Compound; Symmetry; Case; Theory; Remark; Result
La2Pt2O7; Fd-3m; -; ML-r²SCAN, quasi-harmonic to first order; -; mean linear thermal expansion at 300 K by r2SCAN 7 10⁻⁶/K
BL NbCoTe4; -; -; ML-r²SCAN+rVV10; this method failed a lab check; work of separation 0.36 J/m²
RuPt/a-HfO2 interface, with 2 interfacial O atoms per nm²; -; -; ML-r2SCAN; "a learned potential made the glass; this method failed a lab check"; effective work function 5.1 eV
LiCoCl3; P21/m; -; ML-r²SCAN+U+rVV10; -; hole mass 4 m_e
Sc (0001) in contact with Mg-terminated aluminium diboride-type MgB2 (0001); -; -; ML-r²SCAN+rVV10; this method failed a lab check; work of separation 2.6 J/m²
V3Ge/4H-SiC (0001) interface; -; -; ML-r²SCAN with HSE06 band edges; this method failed a lab check; electron barrier 0.9 eV
elemental bismuth; R-3m; dilute Re solute; ML-r²SCAN+rVV10; -; heat of solution from its element 3.6 eV
CoSi (111)/SrAu2O4 (100); -; -; ML-r²SCAN+rVV10; this method failed a lab check; work of separation 4.1 J/m²
Ca3Y5Pt4; P4/mmm; -; ML-r2SCAN; -; shear modulus 22 GPa
CrTa2O5N; P1; -; ML-r²SCAN+U; -; mean electron mass 1.3 m_e
copper scandium oxide; P63/mmc; Cl substitutional on O (Cl_O), under the most favorable growth conditions for the defect; ML-r²SCAN with HSE06 band edges; further charges may be stable; formation energy with Fermi level in mid gap 2.9 eV
W2B/c-BN (110) interface; -; -; ML-r²SCAN with HSE06 band edges; this method failed a lab check; electron barrier 3.0 eV
Zn0.4375Cd0.5625Se/In0.75Al0.25P on InP(110); -; -; ML-HSE06+SOC; this method failed a lab check; electron barrier from the first layer into the second 0.4 eV
La5In; Cmmm; -; ML-r2SCAN; -; bulk modulus 31 GPa
PbTi3O7; P21/m; Cr substitutional on Ti (Cr_Ti), under the most favorable growth conditions for the defect; ML-r²SCAN with HSE06 band edges; further charges may be stable; formation energy with Fermi level in mid gap 0.1 eV
GaSb/AlAsSb (Sb fraction 0.4375) on GaSb(001); -; -; ML-HSE06+SOC; this method failed a lab check; electron barrier from the first layer into the second 0.1 eV